Rh(001) on MgO(110) (rock salt structure) by ML-r2SCAN+rVV10 with HSE06 band edges -> Schottky barrier to the conduction band 3.37 eV
Cu(001)/La2SiO5(100) interface by ML-r2SCAN+rVV10 with HSE06 band edges -> Schottky barrier to the conduction band 2.60 eV
TiAl(101)/Ti-ended CaTiO3(010) interface by ML-r2SCAN+rVV10 with HSE06 band edges -> Schottky barrier to the conduction band 0.20 eV
RuAl(110)/KCl(001) interface by ML-r2SCAN+rVV10 with HSE06 band edges -> Schottky barrier to the conduction band 2.58 eV
TiN(001)/YOF(0001) interface by ML-r2SCAN+rVV10 with HSE06 band edges -> Schottky barrier to the conduction band 1.46 eV
Co(0001) on LaGaO3(120) (orthorhombic perovskite structure) by ML-r2SCAN+rVV10 with HSE06 band edges -> Schottky barrier to the conduction band 2.36 eV
Ni(001) on CaTiO3(001) (orthorhombic perovskite structure) by ML-r2SCAN+rVV10 with HSE06 band edges -> Schottky barrier to the conduction band 0.29 eV
Fe(110)/polar orthorhombic hafnia-structured ZrO2(110) interface by ML-r2SCAN+rVV10 with HSE06 band edges -> Schottky barrier to the conduction band 1.83 eV
Cu(001)/Si-ended La2SiO5(010) interface by ML-r2SCAN+rVV10 with HSE06 band edges -> Schottky barrier to the conduction band 2.15 eV
Ir(111)/YOF(0001) interface by ML-r2SCAN+rVV10 with HSE06 band edges -> Schottky barrier to the conduction band 4.00 eV
Ta(110)/ZnGa2O4(001) interface by ML-r2SCAN+rVV10 with HSE06 band edges -> Schottky barrier to the conduction band 0.31 eV
CuZn(110)/α-cristobalite-structured SiO2(111) interface by ML-r2SCAN+rVV10 with HSE06 band edges -> Schottky barrier to the conduction band 4.74 eV
Sb(0001)/TiO2-ended BaTiO3(001) interface by ML-r2SCAN+rVV10 with HSE06 band edges -> Schottky barrier to the conduction band 0.55 eV
Ru(0001)/LiTaO3(10−10) interface by ML-r2SCAN+rVV10 with HSE06 band edges -> Schottky barrier to the conduction band 1.59 eV
Zn(0001)/NaCl(110) interface by ML-r2SCAN+rVV10 with HSE06 band edges -> Schottky barrier to the conduction band 2.83 eV
Pd(111)/polar orthorhombic hafnia-structured HfO2(110) interface by ML-r2SCAN+rVV10 with HSE06 band edges -> Schottky barrier to the conduction band 3.47 eV
Rh(001)/SnO(001) interface by ML-r2SCAN+rVV10 with HSE06 band edges -> Schottky barrier to the conduction band 0.06 eV
Ru(0001) on Ga2O3(010) (β-gallia structure) by ML-r2SCAN+rVV10 with HSE06 band edges -> Schottky barrier to the conduction band 1.14 eV
Na(110)/corundum-structured Ga2O3(11−20) interface by ML-r2SCAN+rVV10 with HSE06 band edges -> Schottky barrier to the conduction band 0.12 eV
Sb(0001)/LiYF4(112) interface by ML-r2SCAN+rVV10 with HSE06 band edges -> Schottky barrier to the conduction band 4.32 eV
V(110)/LaOCl(001) interface by ML-r2SCAN+rVV10 with HSE06 band edges -> Schottky barrier to the conduction band 1.32 eV
Pb(001)/Zr-ended SrZrO3(010) interface by ML-r2SCAN+rVV10 with HSE06 band edges -> Schottky barrier to the conduction band 1.96 eV
Mg(0001)/GaN(10−10) interface by ML-r2SCAN+rVV10 with HSE06 band edges -> Schottky barrier to the conduction band 1.17 eV
Ga(010)/KBr(110) interface by ML-r2SCAN+rVV10 with HSE06 band edges -> Schottky barrier to the conduction band 2.41 eV
AgMg(110)/Ta2O5(110) interface by ML-r2SCAN+rVV10 with HSE06 band edges -> Schottky barrier to the conduction band 0.84 eV
AgMg(110)/BeAl2O4(100) interface by ML-r2SCAN+rVV10 with HSE06 band edges -> Schottky barrier to the conduction band 4.19 eV
Na(110)/ZnTiO3(0001) interface by ML-r2SCAN+rVV10 with HSE06 band edges -> Schottky barrier to the conduction band 0.77 eV
AgMg(110)/SnO2(110) interface by ML-r2SCAN+rVV10 with HSE06 band edges -> Schottky barrier to the conduction band -0.43 eV
Pd(111) on SrO(110) (rock salt structure) by ML-r2SCAN+rVV10 with HSE06 band edges -> Schottky barrier to the conduction band 2.37 eV
Cr(110)/YOF(0001) interface by ML-r2SCAN+rVV10 with HSE06 band edges -> Schottky barrier to the conduction band 2.37 eV
Ba(110)/anatase-structured TiO2(001) interface by ML-r2SCAN+rVV10 with HSE06 band edges -> Schottky barrier to the conduction band -0.07 eV
Li(110)/Ta3N5(110) interface by ML-r2SCAN+rVV10 with HSE06 band edges -> Schottky barrier to the conduction band 0.12 eV